amorphous HfO2-doped WO3 (18 mol% HfO2) by ML-r2SCAN+rVV10 (remark: a learned potential made the glass) → elastic modulus 42.6 GPa
a-ZrO2-SnO2 (33 mol% SnO2, balance ZrO2) by ML-r2SCAN+rVV10 (remark: a learned potential made the glass) → elastic modulus 134 GPa